Machine-learning estimates, not calculations

## yttrium dihydride (110) on top of ZrNi3(0001)
estimated r2SCAN+rVV10 results
work of separation W_sep: 2.11 J m-2

## Cmcm Nb2B3(010) on Cmcm ScGe(111)
estimated r2SCAN+rVV10 results
work of separation W_sep: 3.1 J m-2

## zinc oxide (10-10) on top of zinc chloride (010)
estimated r2SCAN+rVV10 results
work of separation W_sep: 0.93 J m-2

## osmium(10-10) on top of Sr2ZnN2(110)
estimated r2SCAN+rVV10 results
remark: this method failed a lab check: work of separation
work of separation W_sep: 2.14 J m-2

## lanthanum copper oxysulfide (001) on top of BaCu2O2(001)
estimated r2SCAN+rVV10 results
work of separation W_sep: 1.91 J m-2

## LaRh(010) on top of Pd20Te7(11-20)
estimated r2SCAN+rVV10 results
work of separation W_sep: 2.27 J m-2

## copper(110) on top of K2Pt(111)
estimated r2SCAN+rVV10 results
remark: this method failed a lab check: work of separation
work of separation W_sep: 1.48 J m-2

## vanadium nitride (100) on top of nickel monoaluminide (110)
estimated r2SCAN+rVV10 results
work of separation W_sep: 1.83 J m-2